At the ML-r2SCAN+rVV10 with HSE06 band edges level, the Gd3NbO7 (100) [Cmcm]/RbDyO2 (10-14) [R-3m] interface (remark: 4f levels left out) shows a VBO (Gd3NbO7 − RbDyO2) of -0.16 eV.
At the ML-r2SCAN+rVV10 with HSE06 band edges level, the strontium disulfide (112) [I4/mcm]/gallium phosphide (110) [F-43m] interface shows a VBO (SrS2 − GaP) of 0.00 eV.
According to ML-r2SCAN+rVV10 with HSE06 band edges, P42/nmc ZrO2(001) on F-43m ScNiSb(100) has a VBO (ZrO2 − ScNiSb) of -4.73 eV.
At the ML-r2SCAN+rVV10 with HSE06 band edges level, the Bi4O7 (010) [P-1]/indium monoselenide (0001) [R3m] interface shows a VBO (Bi4O7 − InSe) of 0.45 eV.
According to ML-r2SCAN+rVV10 with HSE06 band edges, the molybdenum disulfide (0001) [P63/mmc]/aluminum fluoride (10-14) [R-3c] interface has a VBO (MoS2 − AlF3) of 7.04 eV.
At the ML-r2SCAN+rVV10 with HSE06 band edges level, the gadolinium tantalate (001) [P2/c]/BaMg2P2 (0001) [P-3m1] interface, lattice match 2 (remark: 4f levels left out) shows a VBO (GdTaO4 − BaMg2P2) of -3.90 eV.
At the ML-r2SCAN+rVV10 with HSE06 band edges level, Pm-3m BaSnO3(110) on Fm-3m K2S(111) shows a VBO (BaSnO3 − K2S) of -2.36 eV.
According to ML-r2SCAN+rVV10 with HSE06 band edges, the cesium fluoride (100) [Fm-3m]/hafnium oxide (001) [P42/nmc] interface has a VBO (CsF − HfO2) of 0.72 eV.
At the ML-r2SCAN+rVV10 with HSE06 band edges level, Fm-3m Na2Se(110) on Fm-3m SrF2(111) shows a VBO (Na2Se − SrF2) of 4.40 eV.
At the ML-r2SCAN+rVV10 with HSE06 band edges level, the niobium dioxide (100) [I41/a]/sodium yttrium sulfide (10-14) [R-3m] interface shows a VBO (NbO2 − NaYS2) of 0.96 eV.
At the ML-r2SCAN+rVV10 with HSE06 band edges level, F-43m CdTe(110) on F-43m InAs(111)A shows a VBO (CdTe − InAs) of -0.30 eV.
At the ML-r2SCAN+rVV10 with HSE06 band edges level, the potassium peroxide (110) [Cmce]/magnesium tantalate (101) [P42/mnm] interface shows a VBO (KO − MgTa2O6) of 1.56 eV.
At the ML-r2SCAN+rVV10 with HSE06 band edges level, the calcium telluride (100) [Fm-3m]/niobium pentoxide (111) [C2/c] interface shows a VBO (CaTe − Nb2O5) of 3.48 eV.
According to ML-r2SCAN+rVV10 with HSE06 band edges, Pnma LaBO3(101) on Fm-3m NaCl(100), fit 2 has a VBO (LaBO3 − NaCl) of 0.47 eV.
At the ML-r2SCAN+rVV10 with HSE06 band edges level, the hafnium oxide (10-1) [P21/c]/thallium iodide (010) [Cmcm] interface shows a VBO (HfO2 − TlI) of -1.94 eV.
At the ML-r2SCAN+rVV10 with HSE06 band edges level, C2/c Bi2Se3O10(100) on Pmc21 ScAlN2(010) [wurtzite (10-10)] shows a VBO (Bi2Se3O10 − ScAlN2) of -1.61 eV.